# Estimates from a network trained on simulations for real and hypothetical materials

[ML-r²SCAN+rVV10] GaS2(100) surface [P21/c, #14]: ionization potential = 6.06 eV
[ML-r²SCAN+rVV10] PrAl2O4Cl(113) surface [P4/mmm, #123] (remark: 4f levels left out): ionization potential = 6.63 eV
[ML-r²SCAN+U] MgGeTeO6(0001) surface [P-31c, #163]: ionization potential = 7.29 eV
[ML-DFT-r2SCAN] V2SiO4(111) surface [Fddd, #70]: ionization potential = 3.14 eV
[ML-r²SCAN+rVV10] CdSc2S4(011) surface [Imma, #74]: ionization potential = 5.48 eV
[ML-r²SCAN+rVV10] Tm2O3(111) surface [Ia-3, #206] (remark: 4f levels left out): ionization potential = 5.82 eV
[ML-DFT-r2SCAN] LiBa3Ti5Ta3O21 [P-1], (100) surface: ionization potential = 6.11 eV
[ML-DFT-r2SCAN] SrReN3 [C2/c], (20-1) surface: ionization potential = 5.04 eV
[ML-DFT-r2SCAN] Na2MgBr4 [Cmmm], (201) surface: ionization potential = 6.96 eV
[ML-r²SCAN+rVV10] CoIrSbSeS2(101) surface [P21, #4]: ionization potential = 5.15 eV
[ML-r²SCAN+U+rVV10] Ca4Ru3VO14(001) surface [C2, #5]: ionization potential = 5.35 eV
[ML-r²SCAN+rVV10] Rb4MoS5(011) surface [P21, #4]: ionization potential = 3.85 eV
[ML-DFT-r2SCAN] RbLaF4(001) surface [Pnma, #62]: ionization potential = 7.08 eV
[ML-r²SCAN+rVV10] LiTlBaRa(PO4)2(CrO4) [P-3], (0001) surface: ionization potential = 7.05 eV
[ML-r²SCAN+rVV10] YGa11N12(010) surface [Cmc21, #36]: ionization potential = 5.17 eV
[ML-DFT-r2SCAN] ordered Na1.5Li1.5AgTe2(11-1) surface [P21/c, #14]: ionization potential = 4.30 eV
[ML-r²SCAN+rVV10] ordered Ge0.125Si0.875(110) surface [P-43m, #215]: ionization potential = 5.15 eV
[ML-DFT-r2SCAN] NaDyO2 [R-3m], (01-18) surface (remark: 4f levels left out): ionization potential = 4.51 eV
[ML-DFT-r2SCAN] K2Na2CrMo3O12 [Cc], (010) surface: ionization potential = 3.46 eV
[ML-r²SCAN+U] Tl2W2O7(1-10) surface [P-1, #2]: ionization potential = 6.45 eV
[ML-DFT-r2SCAN] Ba2AlSb [Fm-3m], (111) surface: ionization potential = 2.61 eV
[ML-r²SCAN+rVV10] cubic double perovskite Sr2MgWO6(111) surface: ionization potential = 4.41 eV
[ML-r²SCAN+rVV10] Tl2Se3 [Cc], (010) surface: ionization potential = 4.57 eV
[ML-DFT-r2SCAN] Zn4MnSe5(010) surface [Cm, #8]: ionization potential = 5.90 eV
[ML-DFT-r2SCAN] Y2O3(101) surface [C2/m, #12]: ionization potential = 6.10 eV
[ML-r²SCAN+rVV10] SrO(10-10) surface [P63mc, #186]: ionization potential = 3.29 eV
[ML-DFT-r2SCAN] ErP5O14 [C2/c], (110) surface (remark: 4f levels left out): ionization potential = 7.98 eV
[ML-DFT-r2SCAN] ZnSiP2(010) surface [Pna21, #33]: ionization potential = 5.70 eV
[ML-r²SCAN+rVV10] BaICl(001) surface [Pnma, #62]: ionization potential = 6.29 eV
[ML-DFT-r2SCAN] Sr2TiSiO6 [Fm-3m], (211) surface: ionization potential = 6.27 eV
[ML-DFT-r2SCAN] Sr2CuTeO6(101) surface [I4/m, #87]: ionization potential = 4.92 eV
[ML-DFT-r2SCAN] ordered K0.5Li0.5O(511) surface [Cmc21, #36]: ionization potential = 2.67 eV